# ML estimates for possibly hypothetical materials

1. Ni2 Ru3 Ta1 (P4/mmm, no. 123): ML-r²SCAN real part of the dielectric function at 633 nm -7.8
2. As2 Mn2 O1 Sr2 (C2/m, no. 12): ML-r²SCAN predicted dE_g/d ln V 1.74 eV
3. As2 Ca2 Zn1 (Cmc21, no. 36): ML-r²SCAN+rVV10 and r²SCAN hydrostatic charge coefficient dh (absolute value) 7.31 pC/N
4. Cu1 Nb15 Pd15 Sb1 Y8 (Pmm2, no. 25): ML-r²SCAN mean-field ordering temperature 76 K
5. Pnma CaSc2O4(001) with a Pbcn Mo2C(010) overlayer: ML-r²SCAN+rVV10 minimum interfacial distance 2.03 Å
6. Co5 Ni4 Pt1 (P1, no. 1): ML-r²SCAN σ_abs/V for a small spherical nanoparticle in water at λ = 400–700 nm 12.3 μm²/μm³
7. Sr4LuScMn2O12 (Fm-3m): ML-r²SCAN+U Debye temperature 556 K
8. Cs1 F3 Mg1 (Pm-3m, no. 221): ML-r²SCAN me* (DOS) 0.45 m_0